ML estimates for real and hypothetical materials.

We ran ML-DFT-HSE06 on In4Te2Se3 [No. 164] and found that its predicted band gap E_g is 0.00 eV.
We ran ML-DFT-HSE06 on Nd2YInO6 [P21/c] (remark: 4f levels left out) and found that its predicted band gap E_g is 5.59 eV.
We ran ML-DFT-HSE06 on ScSbS3 [No. 160] and found that its predicted band gap E_g is 1.76 eV.
When PbCO4 [No. 82] is calculated with ML-DFT-HSE06, the predicted band gap E_g is 2.85 eV.
When La2CuAlSe5 [No. 36] is calculated with ML-DFT-HSE06, the predicted band gap E_g is 1.49 eV.
We ran ML-DFT-HSE06 on Co2Pt2GeSi [No. 99] and found that its predicted band gap E_g is 0.00 eV.
When BiMoS3 [No. 4] is calculated with ML-DFT-HSE06, the predicted band gap E_g is 0.69 eV.
We ran ML-DFT-HSE06 on LaGaZrO5 [P-1] and found that its predicted band gap E_g is 5.53 eV.
When RbNbW6S14 [No. 174] is calculated with ML-DFT-HSE06, the predicted band gap E_g is 2.07 eV.
We ran ML-DFT-HSE06 on Dy3NiAlS7 [No. 173] (remark: 4f levels left out) and found that its predicted band gap E_g is 2.84 eV.
When W3MoTe2Se6 [No. 187] is calculated with ML-DFT-HSE06, the predicted band gap E_g is 0.97 eV.
When K3Br2F [No. 139] is calculated with ML-DFT-HSE06, the predicted band gap E_g is 5.84 eV.